# Surrogate-model predictions for known or invented materials

## (01-12)-oriented BaS6Sb2Sn surface (R-3, no. 148)
ML-r2SCAN+rVV10 results
ionization potential (IP): 5.53 eV

## (110)-oriented BaCrMgO6Sr surface (F-43m, no. 216)
ML-PBEsol results
ionization potential (IP): 5.59 eV

## (101)-oriented AsHgLiSe4 surface (I-4, no. 82)
ML-r²SCAN results
ionization potential (IP): 5.72 eV

## NiZn4O5 (P3m1), (11-20) surface
ML-r²SCAN results
ionization potential (IP): 5.38 eV

## (2-1-13)-oriented GeMg2O6Ti surface (R3, no. 146)
ML-r²SCAN results
ionization potential (IP): 7.07 eV

## (001)-oriented BiInS3 surface (Pnma, no. 62)
ML-r²SCAN results
ionization potential (IP): 6.26 eV

## (010)-oriented Ca2O4Pt surface (Pbam, no. 55)
ML-r²SCAN results
ionization potential (IP): 3.71 eV

## Mg5CdSnS9 (C2/m), (010) surface
ML-r²SCAN results
ionization potential (IP): 5.55 eV

## InNaTe (R-3m), (0001) surface
ML-r2SCAN+rVV10 results
ionization potential (IP): 3.25 eV

## (100)-oriented O4SZn surface (Cmcm, no. 63)
ML-r²SCAN results
ionization potential (IP): 8.35 eV

## (0001)-oriented O8Pa3Tl surface (R-3m, no. 166)
ML-r2SCAN+rVV10 results
ionization potential (IP): 5.72 eV

## (010)-oriented CdK2S2SeSnTe surface (Cc, no. 9)
ML-r2SCAN+rVV10 results
ionization potential (IP): 4.75 eV

## (101)-oriented BiInS2Se surface (Pnma, no. 62)
ML-r2SCAN+rVV10 results
ionization potential (IP): 5.61 eV

## (001)-oriented C10H15N5O2 surface (P-1, no. 2)
ML-r²SCAN results
ionization potential (IP): 5.50 eV

## (11-26)-oriented O3SrTi surface (P6_3/mmc, no. 194)
ML-r2SCAN+rVV10 results
ionization potential (IP): 5.91 eV

## (001)-oriented GaInS3SeZn surface (P1, no. 1)
ML-r²SCAN results
ionization potential (IP): 6.19 eV

## AgHoBr4 (P2/c), (010) surface
ML-r2SCAN+rVV10 results
remark: 4f levels left out
ionization potential (IP): 6.84 eV

## (100)-oriented O5Si2Sr surface (Pbam, no. 55)
ML-r²SCAN results
ionization potential (IP): 6.05 eV

## (11-1)-oriented InLi2O6Sb surface (P2/c, no. 13)
ML-r²SCAN results
ionization potential (IP): 6.26 eV

## (2-1-12)-oriented F6IrRu surface (P312, no. 149)
ML-r²SCAN results
ionization potential (IP): 6.55 eV

## (001)-oriented Cs2Ga2GeTe10Zn4 surface (C2/m, no. 12)
ML-r2SCAN+rVV10 results
ionization potential (IP): 4.06 eV

## (010)-oriented LuN2SbSr3 surface (Pm, no. 6)
ML-r2SCAN+rVV10 results
ionization potential (IP): 2.50 eV

## (10-14)-oriented O24P8S2SiSn2 surface (R3m, no. 160)
ML-r²SCAN results
ionization potential (IP): 6.58 eV

## (110)-oriented O2SrZn surface (P4/mmm, no. 123)
ML-r2SCAN+U+rVV10 results
ionization potential (IP): 4.22 eV